All results below come from a machine-learned surrogate that estimates what the named method would give; none is a calculation or measurement. Some random noise has been added.

For the Cu(111)/rock salt-type TiN(001) interface after the addition of 2.8 atoms/nm² of F (remark: not checked against measurements), the work of separation (relaxed separated slabs minus the joined interface, per unit area, with the impurity on its preferred side) expected from ML-r2SCAN is 0.5 J/m².
Based on ML-r2SCAN+rVV10, the work of separation (relaxed separated slabs minus the joined interface, per unit area, with the impurity on its preferred side) for the Ir(111)-on-Fe2P-type Pd2Si(11-21) interface carrying Zr at 1/4 monolayer coverage (remark: this method has passed no lab check, and failed one on pairs that react) is estimated at 3.7 J/m².
Using ML-r2SCAN, we find that the relaxed film-substrate work of separation for Cu(001) bonded to HfO2(-111) (baddeleyite structure) with 1/4 ML of Mn in between (remark: not checked against measurements) is about 1.1 J/m2.
Next is a layer of Sb(0001) on a substrate of Ta2O5(100) (B-type pentoxide structure) with 4.7 C atoms per square nanometre sandwiched between them (remark: this method failed a lab check: a work of adhesion's change between two substrates), where ML-r2SCAN+rVV10 puts the relaxed separation work at 0.5 J/m².
Note on an interface holding Mn at a coverage of 0.13 ML between Pd(111) and Mo2C(111) (ζ-Fe2N structure) (remark: this method has passed no lab check, and failed one on pairs that react): separation energy per unit area (after relaxation, impurity kept on the side that minimizes the energy) with ML-r2SCAN+rVV10 is 4.3 J/m2.
The ML-r2SCAN number for the relaxed separation work (lower of the values for leaving the impurity on the film or on the substrate) of the Cr(110)/rock salt-type VC(001) interface with 1.2e15 atoms/cm² of C (remark: not checked against measurements) is about 2.0 J/m2.
According to ML-r2SCAN, the work of separation (relaxed separated slabs minus the joined interface, per unit area, with the impurity on its preferred side) for the TiN(001)/YF3(010) (β-YF3 structure) boundary decorated with 0.62 ML of H (remark: not checked against measurements) equals 0.18 J/m².
Checked the ML-r2SCAN+rVV10 relaxed work of separation for In(101) bonded to MnP-type NiSi(011) with N at 12.1 atoms per nm² in between (remark: this method has passed no lab check, and failed one on pairs that react) and got 1.4 J/m2.
For an interface holding 2.6 atoms/nm² of N between Ag(001) and TaSi2(11-21) (C40 structure) (remark: not checked against measurements), ML-r2SCAN gives the relaxed work of adhesion as 1.4 J/m².
